{"compound": "CoAl(110) on ZnGa2O4(001) (spinel structure)", "method": "ML-r2SCAN+rVV10 with HSE06 band edges", "electron barrier height [eV]": 0.67}
{"compound": "TiGa3 on InAlAs2(110)", "method": "ML-r2SCAN with HSE06 band edges", "remark": "this method failed a lab check", "electron barrier height [eV]": 0.50}
{"compound": "GeSi", "space_group": "F-43m", "system": "antimony substituting for germanium, growth conditions most conducive to defect formation", "method": "ML-r2SCAN with HSE06 band edges", "remark": "further charges may be stable", "defect formation energy at mid-gap [eV]": 0.84}
{"compound": "a-Al0.71Zr0.29O0.521N0.749", "method": "ML-r2SCAN+rVV10", "remark": "a learned potential made the glass", "Young's modulus (Y) [GPa]": 175}
{"compound": "BaRh3Ge2 (11-3) surface", "space_group": "C2/m", "method": "ML-PBEsol", "work function [eV]": 3.63}
{"compound": "amorphous Ge33As15Te52", "method": "ML-r2SCAN+rVV10", "remark": "a learned potential made the glass", "Young's modulus (Y) [GPa]": 24.2}
{"compound": "rock-salt MgO(100) deposited on hexagonal Li3P(10-10)", "method": "ML-r2SCAN+rVV10", "remark": "this method failed a lab check", "work of interfacial separation [J/m2]": 0.62}
{"compound": "TmTiSi", "space_group": "P4/nmm", "method": "ML-r2SCAN", "remark": "4f levels left out", "predicted VBM–CBM gap [eV]": 0.00}
{"compound": "monoclinic LuNbO4(22-1)/cubic ScPtSb(110)", "method": "ML-r2SCAN+rVV10 with HSE06 band edges", "valence band offset of the film with respect to the substrate [eV]": -4.36}
{"compound": "junction between In0.3125Ga0.6875As0.25Sb0.75 and In0.8125Al0.125Ga0.0625As0.75Sb0.25, strained to InAs (110)", "method": "ML-HSE06+SOC", "remark": "this method failed a lab check", "valence band offset of the first layer with respect to the second layer [eV]": 0.36}
{"compound": "Ni4SnAs3", "space_group": "P-6m2", "method": "ML-PBEsol", "shear modulus of elasticity [GPa]": 53}
{"compound": "ScPtO3", "space_group": "P-31m", "method": "ML-r2SCAN", "average lattice thermal conductivity κL at 300 K without isotope scattering (Boltzmann transport equation, r2SCAN) [W/(m K)]": 15.5}